A fitted model's guesses for possibly hypothetical materials (not calculations)

cubic BeMgFe4O8 in #216 by ML-r2SCAN+U and HSE06 => maximum longitudinal piezoelectric voltage coefficient g_33* 6 mV m/N
cubic Er3Sn20P6 in #225 by ML-r2SCAN => shear sound velocity 1.91 km/s
monoclinic Ti3Fe2Pd in #10 by ML-r2SCAN => energy width ΔE of the hyperbolic window 0.000 eV
triclinic BaAs2Te2S6 in #2 by ML-r2SCAN+rVV10 => elastic constant C11 39 GPa
triclinic Y12AlTl3Fe2 in #1 by ML-r2SCAN => Curie-Weiss temperature θ_CW 341 K
tetragonal Hf2RuCa in #123 by ML-r2SCAN => σ_abs/V for a small spherical nanoparticle in water at λ = 700–1350 nm 5.28 μm²/μm³
WO2(TeO3) in P21/c by ML-r2SCAN+rVV10 => compressional wave velocity 3.60 km/s
Na2Rb3KF6 in C2/m by ML-r2SCAN => density-of-states mass m_d* for holes 18.0 m_e